Surrogate-model predictions

According to ML-predicted r²SCAN+rVV10, tetragonal Ti₂N(210)/orthorhombic BaPdS₂(110) (remark: this method failed a lab check: work of separation) has a work of separation of 2.55 J m⁻². At the ML-predicted r²SCAN+rVV10 level, β-Mo₂N(001)/hexagonal YGa₂(0001) shows a work of separation of 2.56 J m⁻². According to ML-predicted r²SCAN+rVV10, B2 TiTc(111)/cubic SiGe(110) (remark: this method failed a lab check: work of separation) has a work of separation of 4.15 J m⁻². At the ML-predicted r²SCAN+rVV10 level, Im-3m Mo(110) on P-43m Cu3TaSe4(110) (remark: this method failed a lab check: work of separation) shows a work of separation of 1.71 J m⁻². At the ML-predicted r²SCAN+rVV10 level, half-Heusler LiAlSi(110)/cubic ZnSe(110) shows a work of separation of 1.58 J m⁻². At the ML-predicted r²SCAN+rVV10 level, cubic HfRu(100)/cubic CeO₂(111) (remark: this method failed a lab check: work of separation) shows a work of separation of 3.56 J m⁻². According to ML-predicted r²SCAN+rVV10, Heusler Co₂MnGe(111)/CrB-type NiB(010) has a work of separation of 4.01 J m⁻². According to ML-predicted r²SCAN+rVV10, trigonal SiO₂(10-11)/rhombohedral LiCoO₂(0001) has a work of separation of 1.17 J m⁻². According to ML-predicted r²SCAN+rVV10, cubic TaC(100)/bcc Li(100) has a work of separation of 1.62 J m⁻². At the ML-predicted r²SCAN+rVV10 level, La(111) in contact with Li₂O(111) (antifluorite type) (remark: this method failed a lab check: a work of adhesion's change between two substrates) shows a work of separation of 0.57 J m⁻². According to ML-predicted r²SCAN+rVV10, hexagonal CuScO₂(11-22)/cubic LiBr(110) has a work of separation of 0.99 J m⁻². According to ML-predicted r²SCAN+rVV10, hexagonal ZrNi₃(0001)/fcc Co(110) has a work of separation of 3.97 J m⁻². At the ML-predicted r²SCAN+rVV10 level, hexagonal Si₃N₄(10-10)/orthorhombic Bi₂O₂S(021) shows a work of separation of 1.5 J m⁻². At the ML-predicted r²SCAN+rVV10 level, bcc Mo(110)/cubic RbI(100) (remark: this method failed a lab check: work of separation) shows a work of separation of 0.49 J m⁻². At the ML-predicted r²SCAN+rVV10 level, Pm-3m VTc(110) on P63/mmc Zr2InN(10-10) shows a work of separation of 2.25 J m⁻². At the ML-predicted r²SCAN+rVV10 level, hexagonal YB₂(11-20)/orthorhombic PbZrO₃(001) (remark: this method failed a lab check: work of separation) shows a work of separation of 1.63 J m⁻². At the ML-predicted r²SCAN+rVV10 level, cubic MgAg(111)/tetragonal Ta₂Se(001) shows a work of separation of 0.75 J m⁻². According to ML-predicted r²SCAN+rVV10, fcc Ni(111)/hexagonal NiSb(10-11) has a work of separation of 2.95 J m⁻². At the ML-predicted r²SCAN+rVV10 level, Ru(0001) in contact with Y-terminated YB₂(0001) (aluminium diboride type) (remark: this method has passed no lab check, and failed one on pairs that react) shows a work of separation of 3.82 J m⁻². At the ML-predicted r²SCAN+rVV10 level, cubic YPd₃(111)/cubic TaIr₃(111) shows a work of separation of 4.57 J m⁻². At the ML-predicted r²SCAN+rVV10 level, orthorhombic Nb₂B₃(010)/half-Heusler LiZnN(110) (remark: this method failed a lab check: work of separation) shows a work of separation of 3.39 J m⁻². According to ML-predicted r²SCAN+rVV10, Pb(001) in contact with MgAl₂O₄(001) (spinel type) (remark: this method failed a lab check: a work of adhesion's change between two substrates) has a work of separation of 0.36 J m⁻². At the ML-predicted r²SCAN+rVV10 level, body-centered tetragonal In(001)/kagome CoSn(10-10) shows a work of separation of 2.05 J m⁻². According to ML-predicted r²SCAN+rVV10, L21 Co₂FeAl(111)/rock-salt NiO(100) (remark: this method failed a lab check: work of separation) has a work of separation of 1.3 J m⁻².